Machine-learning estimates, not calculations

formula & method & separation work [J/m²] \\
\hline
hexagonal Mg(0001) on tetragonal Ti$_5$Si$_4$(001) & ML-r²SCAN+rVV10 & 1.98 \\
P213 RhSi(110) on I-43m Pd16S7(110) & ML-r²SCAN+rVV10 & 3.15 \\